Na6CoSe4 in P63mc, at T = 300 K | ML-DFT (r2SCAN) | heat-capacity-weighted relative anharmonic linewidth (% of phonon frequency) 3.63
Cd2TeSe in I-42d, at T = 300 K | ML-DFT (r2SCAN) | heat-capacity-weighted relative anharmonic linewidth (% of phonon frequency) 2.68
MgGa2Se2S2 in C2/c, at 300 K | ML-r²SCAN+rVV10 | heat-capacity-weighted relative anharmonic linewidth (% of phonon frequency) 1.34
Li14In2WO7 in I4/mmm, at T = 300 K | ML-DFT (r2SCAN) | heat-capacity-weighted relative anharmonic linewidth (% of phonon frequency) 4.72
zinc sulfate in Pmn21, at T = 300 K | ML-r²SCAN+U | heat-capacity-weighted relative anharmonic linewidth (% of phonon frequency) 4.20
CaBr2 in P4/n, at 300 K | ML-r²SCAN+rVV10 | heat-capacity-weighted relative anharmonic linewidth (% of phonon frequency) 4.86
Sr2SiBi4Cl2O10 in Cm, at T = 300 K | ML-DFT (r2SCAN) | heat-capacity-weighted relative anharmonic linewidth (% of phonon frequency) 5.60
K2ZnSi2O5(CO3) in P6322, at T = 300 K | ML-DFT (r2SCAN) | heat-capacity-weighted relative anharmonic linewidth (% of phonon frequency) 5.82